Estimates from a network trained on simulations for possibly hypothetical materials

crystal	symmetry	theory	average electron effective mass [m_e]
triclinic InSnTeO3F3	P-1	ML-r2SCAN+rVV10	1.02
Mg2MnSnCl8	C2/m	ML-r2SCAN+rVV10	1.58
cubic Sr2HoSbO6	Fm-3m	ML-r2SCAN	0.38
K3NaZn2Sn2	C2/c	ML-r2SCAN	0.64
monoclinic CaN2Br2	C2/m	ML-r2SCAN+rVV10	1.36
orthorhombic La2SiZrO7	Cmcm	ML-r2SCAN+rVV10	1.77
CrCa(TaO4)2F2	P-1	ML-r2SCAN+U	2.8
monoclinic C17H20Br2O	P21	ML-r2SCAN+rVV10	6.4
tetragonal ordered ZnTe0.2S0.8	I-4m2	ML-r2SCAN+rVV10	0.191
Zr(SO4)2	Cc	ML-r2SCAN	3.4
BaY2Ti3O10	Cmcm	ML-r2SCAN	0.87
monoclinic ErGaW2O8	P2/c	ML-r2SCAN	4.2